| Crystal | Symmetry | System | Method | Remark | Result |
|---|---|---|---|---|---|
| crystalline Zr3MoC4 on an amorphous ZrO2 substrate | - | - | ML-DFT (r2SCAN) | a learned potential made the glass; this method failed a lab check | effective metal work function 4.04 eV |
| ScCu/N-terminated diamond (111) contact | - | - | ML-DFT (r2SCAN) | - | energy per unit interface area 3.15 J m⁻² |
| Pt5RuZr2 | P63 | - | ML-DFT (r2SCAN) | - | bulk modulus 236 GPa |
| CuIn2KO4 | P-3m1 | - | ML-r2SCAN+U | - | predicted Eg 1.23 eV |
| glassy Si20.2La16.1Y4O37.6N22.1 | - | - | ML-DFT (r2SCAN) | a learned potential made the glass | predicted band gap including tail states 3.14 eV |
| Pm-3m YbIn(110) on Cmcm Hf3AlN(001) | - | - | ML-r2SCAN+rVV10 | this method failed a lab check | W_sep 2.31 J m⁻² |
| (221)-oriented InPt4Sb3Ti4 surface | P-43m | - | ML-DFT (r2SCAN) | - | γ_surf 1.60 J m⁻² |
| In4O9Sc2 | P-3c1 | hydrogen interstitial (H_i) | an ML model of the study of a defect (r2SCAN, against HSE06's band edges) | further charges may be stable | defect formation energy (DFE) with EF at the center of the band gap, under defect-favoring growth conditions 0.16 eV |
| Mn2CoSi | Imm2 | - | ML-DFT (r2SCAN) | - | heat of formation -0.26 eV atom⁻¹ |
| C12Co3F14O6V16 | P-1 | - | ML-r2SCAN+rVV10 | - | heat of formation -1.76 eV atom⁻¹ |
| In0.25Ga0.75As0.6875Sb0.3125–InAs heterointerface, coherently strained to (001)-oriented InAs | - | - | ML-HSE06 with spin–orbit coupling | this method failed a lab check | Ec(InAs) - Ec(In0.25Ga0.75As0.6875Sb0.3125) -0.25 eV |
| As13Pd14Rh18Sb3Y5 | Cmmm | - | ML-DFT (r2SCAN) | - | ωp 2.47 eV |